Rb2Mn2Cl3F3 (space group R32); ML-r²SCAN+U; conduction-band effective mass parallel to the ab plane: 0.5 m_0
BaLaMg2Cd2Sb2P2 (space group Pm); ML-r²SCAN+rVV10; reflectivity (450 nm): 42 %